Task: estimate the ML-r2SCAN+rVV10 result for C4H4N6S4Pt in P212121.
Answer: universal anisotropy index A^U 1.18

Task: estimate the ML-DFT-r2SCAN result for Au2 Ca1 Ge2 Sr1 in P-1.
Answer: universal anisotropy index A^U 0.60

Q: What does ML-DFT-r2SCAN give for Bi1 Ni3 Te4 in Pmn21?
A: The universal anisotropy index A^U is 0.31.

Task: estimate the ML-DFT-r2SCAN result for LiTbS2 in R-3m.
Answer: universal anisotropy index A^U 0.85

Q: What does ML-DFT-r2SCAN give for B2 Co2 Si1 in Cmmm?
A: The universal anisotropy index A^U is 0.93.

Q: What does ML-r2SCAN+rVV10 give for As1 Ba3 O1 in Pm-3m?
A: The universal anisotropy index A^U is 0.099.

Q: What does ML-DFT-r2SCAN give for Mg1 Tl3 in Pm-3m?
A: The universal anisotropy index A^U is 0.76.

Task: estimate the ML-DFT-r2SCAN result for Ba2 Ca4 Ir1 Pd3 in P-4m2.
Answer: universal anisotropy index A^U 0.53

Task: estimate the ML-DFT-r2SCAN result for La2RhPt3Al4 in P-4m2.
Answer: universal anisotropy index A^U 0.41

Q: What does ML-DFT-r2SCAN give for Ge2 Hf1 Nb1 V2 in Immm?
A: The universal anisotropy index A^U is 1.95.

Task: estimate the ML-DFT-r2SCAN result for Si2 Y3 Zn4 in C2/m.
Answer: universal anisotropy index A^U 0.39

Q: What does ML-r2SCAN+rVV10 give for CaF in P4/nmm?
A: The universal anisotropy index A^U is 1.19.

Task: estimate the ML-DFT-r2SCAN result for NaInO2 in P63/mmc.
Answer: universal anisotropy index A^U 0.41

Q: What does ML-r2SCAN+U give for Mg1 O9 Ra3 Ru2 in P-3m1?
A: The universal anisotropy index A^U is 0.113.

Q: What does ML-DFT-r2SCAN give for B1 Ca3 S27 Zr15 in P4/mmm?
A: The universal anisotropy index A^U is 0.40.

Q: What does ML-r2SCAN+rVV10 give for In1 Pd1 Sb2 Te4 in Pmmm?
A: The universal anisotropy index A^U is 2.62.

Task: estimate the ML-r2SCAN+rVV10 result for Ba1 Bi4 P1 Pd2 in I41/amd.
Answer: universal anisotropy index A^U 0.88

Q: What does ML-DFT-r2SCAN give for Ba8RhIn2 in C2/m?
A: The universal anisotropy index A^U is 0.99.

Q: What does ML-DFT-r2SCAN give for Ag1 Bi1 Cl4 F1 in I41/amd?
A: The universal anisotropy index A^U is 2.55.

Q: What does ML-DFT-r2SCAN give for Au1 Se3 Si1 Sn2 Te3 Y1 in P1?
A: The universal anisotropy index A^U is 2.21.

Task: estimate the ML-r2SCAN+U result for Mg2 Na14 O9 in P1.
Answer: universal anisotropy index A^U 0.178

Q: What does ML-DFT-r2SCAN give for Ca2Mg2Zn4AgAu3 in P-3m1?
A: The universal anisotropy index A^U is 0.97.

Task: estimate the ML-r2SCAN+rVV10 result for Hf5 In1 Sb3 in P63/mcm.
Answer: universal anisotropy index A^U 0.166

Q: What does ML-r2SCAN+rVV10 give for antimony(III) sulfide (Sb2S3) in C2/m?
A: The universal anisotropy index A^U is 3.6.

Q: What does ML-DFT-r2SCAN give for Ba3Pd2Zn4 in C2/m?
A: The universal anisotropy index A^U is 0.52.

Q: What does ML-DFT-r2SCAN give for K2 Mo2 O7 Pt1 in P42/m?
A: The universal anisotropy index A^U is 2.49.

Task: estimate the ML-DFT-r2SCAN result for Ge2 Sc3 in I4/mcm.
Answer: universal anisotropy index A^U 0.32

Task: estimate the ML-DFT-r2SCAN result for Co2 Cu1 V1 in P4/mmm.
Answer: universal anisotropy index A^U 1.03

Q: What does ML-DFT-r2SCAN give for SmZnPb in P63/mmc?
A: The universal anisotropy index A^U is 0.43.

Q: What does ML-DFT-r2SCAN give for Au1 Ga1 Ho1 in Pnma?
A: The universal anisotropy index A^U is 0.34.

Task: estimate the ML-DFT-r2SCAN result for Cd1 Pa2 Rh2 in P4/mbm.
Answer: universal anisotropy index A^U 0.217

Task: estimate the ML-DFT-r2SCAN result for Mg8Mn7Fe24Pd in R-3m.
Answer: universal anisotropy index A^U 0.33